## Sr6MnN5 (P63/mcm), Sr on N's site
ML-DD-RSH-CAM results
remark: further charges may be stable
(0/1+) charge transition level above the VBM: 1.5 eV

## CaLaSiPS<sub>6</sub> (R3)
ML-DFT-HSE06 results
estimated E<sub>gap</sub>: 3.2 eV

## Ag<sub>2</sub>SnTeS<sub>2</sub> (Imm2), Te-site O, in the growth limit that most favours this defect
ML-r²SCAN+rVV10 with HSE06 band edges results
remark: further charges may be stable
formation energy (E<sub>F</sub> = E<sub>g</sub>/2): 1.3 eV

## amorphous Pb<sub>40</sub>Sn<sub>10</sub>Ge<sub>16</sub>Se<sub>34</sub>
ML-DFT-r2SCAN results
remark: a learned potential made the glass
static dielectric constant: 32

## TbDySe<sub>3</sub> (110) surface (Cmmm)
ML-DFT-r2SCAN results
E<sub>surf</sub>: 0.5 J/m2

## Ba4NaAuO6 (Cmcm), Na vacancy
ML-DD-RSH-CAM results
remark: further charges may be stable
(1-/0) charge transition level above the VBM: 1.2 eV

## RuSm<sub>2</sub>ZrO<sub>7</sub> (Imma), neutral vacancy on the O sublattice, O-rich conditions
ML-DFT-r2SCAN results
energy of formation: 3.9 eV

## B<sub>12</sub>Pt<sub>15</sub>Rh<sub>5</sub> (110) surface (P-43m)
ML-DFT-r2SCAN results
E<sub>surf</sub>: 1.6 J/m2